Output of a DFT surrogate for known or invented materials (not first-principles results):

We ran ML-r2SCAN+U on CaVF5 (P21/c) and found that its G is 29.5 GPa. When SrAl7In14SiP23 (P2_1) is calculated with ML-DFT-r2SCAN, the G is 36.0 GPa. We ran ML-r2SCAN+rVV10 on Ba2CoPt (R3m) and found that its G is 7.7 GPa. We ran ML-DFT-r2SCAN on Mo3Ge (P4_2/nbc) and found that its G is 128 GPa.